Estimated by a model fitted to DFT

| Formula | Space group | System | Functional | Result |
|---|---|---|---|---|
| gallium nitride (GaN) | - | complex of an oxygen atom occupying a nitrogen lattice site and an interstitial lithium atom (O_N–Liᵢ) | ML-estimated HSE06 hybrid DFT | E_bind (positive means attraction) for neutral pair from neutral constituents -0.33 eV |
| diamond cubic Si | Fd-3m | Au on Si's site next to vanadium (V, which isn't a vacancy) on Si's site | ML-predicted HSE06 hybrid DFT | E_bind (positive means attraction) for neutral pair from neutral constituents 1.39 eV |
| monoclinic HfO₂ | - | complex of a barium atom occupying a hafnium lattice site and an interstitial nitrogen atom (Ba_Hf–Nᵢ) | surrogate HSE06 hybrid DFT | E_bind (positive means attraction) for Ba_Hf′′ + Nᵢ′′′ → (Ba_Hf-Nᵢ)′′′′′ -0.73 eV |
| indium phosphide (InP) | - | complex of a gallium atom occupying a phosphorus lattice site and a phosphorus-on-indium antisite (GaP–PIn) | surrogate HSE06 hybrid DFT | E_bind (positive means attraction) for Ga_P′ + P_In•• → (Ga_P-P_In)• 1.73 eV |
| β-Si₃N₄ | - | complex of a boron atom occupying a silicon lattice site and an interstitial beryllium atom (B_Si–Beᵢ) | ML-predicted HSE06 hybrid DFT | E_bind (positive means attraction) for Fermi energy at the valence band edge 1.61 eV |
| low quartz (SiO₂) | - | complex of a nitrogen atom occupying an oxygen lattice site and a strontium atom occupying a silicon lattice site (NO–SrSi) | surrogate HSE06 hybrid DFT | E_bind (positive means attraction) for Fermi energy at the conduction band edge -1.85 eV |
| 4H-SiC | - | complex of a phosphorus atom occupying a silicon lattice site and a silicon monovacancy (PSi–VSi) | ML-estimated HSE06 hybrid DFT | E_bind (positive means attraction) for P_Si• + V_Si′′′ → (P_Si-V_Si)′′ 1.6 eV |
| hafnon (HfSiO₄) | - | complex of a sodium atom occupying a silicon lattice site and an oxygen monovacancy (NaSi–VO) | ML-estimated HSE06 hybrid DFT | E_bind (positive means attraction) for Fermi energy at the conduction band edge -1.46 eV |
| cubic Sc₂O₃ | - | complex of a selenium atom occupying an oxygen lattice site and an interstitial nitrogen atom (Se_O–Nᵢ) | ML-predicted HSE06 hybrid DFT | E_bind (positive means attraction) for Se_O× + Nᵢ• → (Se_O-Nᵢ)• 0.66 eV |
| α-Al₂O₃ | - | complex of a beryllium atom occupying an aluminum lattice site and interstitial oxygen (Be_Al–Oᵢ) | estimated HSE06 hybrid DFT | E_bind (positive means attraction) for Fermi energy at the valence band edge 0.75 eV |
| C | Fd-3m | In on C's site next to interstitial C | ML-HSE06 hybrid DFT | E_bind (positive means attraction) for In_C′ + Cᵢ× → (In_C-Cᵢ)′ 2.05 eV |
| α-quartz GeO2 | P3121 | Si on O's site next to Ta on Ge's site | estimated HSE06 hybrid DFT | E_bind (positive means attraction) for Si_O•••• + Ta_Ge• → (Si_O-Ta_Ge)••••• -1.07 eV |
| cubic Y₂O₃ | - | complex of a copper atom occupying an yttrium lattice site and a magnesium atom occupying an yttrium lattice site (CuY–MgY) | ML-estimated HSE06 hybrid DFT | E_bind (positive means attraction) for Cu_Y× + Mg_Y× → (Cu_Y-Mg_Y)× 1.06 eV |
| aluminum nitride (AlN) | - | complex of a lanthanum atom occupying an aluminum lattice site and a magnesium atom occupying an aluminum lattice site (LaAl–MgAl) | surrogate HSE06 hybrid DFT | E_bind (positive means attraction) for Fermi energy at mid-gap 0 eV |
| bixbyite In₂O₃ | Ia-3, cubic | complex of a calcium atom occupying an indium lattice site and an interstitial iron atom (Ca_In–Feᵢ) | ML-HSE06 hybrid DFT | E_bind (positive means attraction) for neutral pair from neutral constituents 2.68 eV |
| hexagonal La2O3 | P-3m1 | Cu on La's site next to Mo on La's site | surrogate HSE06 hybrid DFT | E_bind (positive means attraction) for Cu_La′′ + Mo_La•• → (Cu_La-Mo_La)× 0.97 eV |
| cadmium telluride (CdTe) | - | complex of a tellurium monovacancy and an interstitial copper atom (V_Te–Cuᵢ) | ML-HSE06 hybrid DFT | E_bind (positive means attraction) for Fermi energy at the valence band edge -0.46 eV |
| magnesium oxide (MgO) | - | complex of a beryllium atom occupying a magnesium lattice site and a selenium atom occupying an oxygen lattice site (BeMg–SeO) | ML-HSE06 hybrid DFT | E_bind (positive means attraction) for neutral pair from neutral constituents 1.15 eV |
| zinc-blende ZnS | F-43m | P on S's site next to interstitial Cu | estimated HSE06 hybrid DFT | E_bind (positive means attraction) for Fermi energy at the conduction band edge 0.05 eV |
| zinc-blende BN | - | complex of a carbon atom occupying a nitrogen lattice site and a hafnium atom occupying a boron lattice site (CN–HfB) | surrogate HSE06 hybrid DFT | E_bind (positive means attraction) for Fermi energy at mid-gap 0.83 eV |
| gallium arsenide (GaAs) | - | complex of a beryllium atom occupying a gallium lattice site and an indium atom occupying a gallium lattice site (BeGa–InGa) | ML-estimated HSE06 hybrid DFT | E_bind (positive means attraction) for Fermi energy at mid-gap 0.02 eV |
| indium gallium zinc oxide (InGaZnO₄) | P2/m, monoclinic | complex of a calcium atom occupying a gallium lattice site and an yttrium atom occupying an indium lattice site (CaGa–YIn), alloy in an ordered configuration | ML-HSE06 hybrid DFT | E_bind (positive means attraction) for neutral pair from neutral constituents 0.07 eV |
| diamond-cubic Ge | Fd-3m | Au on Ge's site next to Sn on Ge's site | surrogate HSE06 hybrid DFT | E_bind (positive means attraction) for Fermi energy at the valence band edge 0.18 eV |
| β-Ga₂O₃ | C2/m, monoclinic | complex of a boron atom occupying a gallium lattice site and a sulfur atom occupying an oxygen lattice site (BGa–SO) | surrogate HSE06 hybrid DFT | E_bind (positive means attraction) for B_Ga× + S_O× → (B_Ga-S_O)× 0.69 eV |